non-crystalline SiO₂-TiO₂-Al₂O₃-B₂O₃ (molar ratio 83.4:9.6:4.3:2.7) by ML-r2SCAN+rVV10 (remark: a learned potential made the glass) → Young's modulus 63 GPa
non-crystalline Hf₅₃Se₄₁Sb₆ by ML-r2SCAN+rVV10 (remark: a learned potential made the glass) → Young's modulus 82 GPa
amorphous Hf40Ti28Ta23Ba9 oxide by ML-r2SCAN+rVV10 (remark: a learned potential made the glass) → Young's modulus 110 GPa
amorphous Ca54Ge41Ta5 oxide by ML-r2SCAN+rVV10 (remark: a learned potential made the glass) → Young's modulus 72 GPa